Compound; Method; Remark; Work of separation [J/m²]
Fm-3m BaF2(110)/F-43m NbFeSb(100); ML-r2SCAN+rVV10; this method failed a lab check; 0.86
Cmcm BaPdS2(010)/Fm-3m MgSe(100); ML-r2SCAN+rVV10; this method failed a lab check; 0.46
Cmcm Pd3S(110) on Pbam Ti9Se2(010); ML-r2SCAN+rVV10; this method failed a lab check; 2.97
Fm-3m ZrO2(111) on P63/mmc MnBi(10-10); ML-r2SCAN+rVV10; this method failed a lab check; 0.46
R-3m MgB9N(0001)/P-4m2 AlInP2(001) [zincblende (100)]; ML-r2SCAN+rVV10; this method failed a lab check; 1.56
R-3c LaAlO3(11-20) on Ia-3 La2O3(110); ML-r2SCAN+rVV10; this method failed a lab check; 1.45
C2/m Pt3Si(110) on P6/mmm ZrB2(10-11); ML-r2SCAN+rVV10; this method failed a lab check; 3.89
P212121 BaSiO3(001) on R-3 La4Ti3O12(10-14); ML-r2SCAN+rVV10; this method failed a lab check; 1.11
P63/m Ba4Ta2O9(10-12)/P3121 Se(10-10); ML-r2SCAN+rVV10; this method failed a lab check; 0.48
P63/mmc Mo2GaC(0001)/I-42d SiO2(001), fit 4; ML-r2SCAN+rVV10; this method failed a lab check; 2.51
R3m InSe(0001)/Fd-3m ZnGa2O4(110); ML-r2SCAN+rVV10; this method failed a lab check; 0.34
P3121 GaPO4(0001)/Pnma LaBO3(100); ML-r2SCAN+rVV10; this method failed a lab check; 2.06
I4mm BaSrTi2O6(110) [perovskite (100)]/I4/m CsAgO(110); ML-r2SCAN+rVV10; this method failed a lab check; 1.31
I4/mmm ZrAl3(001)/Pm-3m LaAlO3(100), fit 2; ML-r2SCAN+rVV10; this method failed a lab check; 1.94
Im-3m Ta(111)/P4/mmm MnIr(110); ML-r2SCAN+rVV10; this method failed a lab check; 4.70
Pnma GdGaO3(100)/Fm-3m CaF2(110); ML-r2SCAN+rVV10; this method failed a lab check; 1.15
I41/a CaMoO4(001)/I-4 Cu2ZnSnS4(001), fit 3; ML-r2SCAN+rVV10; this method failed a lab check; 0.73
P42/nmc ZrO2(101) on Fm-3m Li2O(111); ML-r2SCAN+rVV10; this method failed a lab check; 0.70
Fd-3m LaMg2(110) on R-3c GaH3(01-12); ML-r2SCAN+rVV10; this method failed a lab check; 1.99
Cmcm Sr3Sn2O7(100)/Fm-3m MgS(100); ML-r2SCAN+rVV10; this method failed a lab check; 0.93
Fm-3m TaC(100)/P63/mmc Co(10-10); ML-r2SCAN+rVV10; this method failed a lab check; 2.99
P63/mmc AlTi4N3(0001)/P63/mmc InSe(0001); ML-r2SCAN+rVV10; this method failed a lab check; 2.29
Pm-3m ZrRh3(111) on P63/mmc Ti(0001), fit 3; ML-r2SCAN+rVV10; this method failed a lab check; 5.46
R-3c Ti2O3(11-20)/F-43m ZnS(110), fit 2; ML-r2SCAN+rVV10; this method failed a lab check; 0.85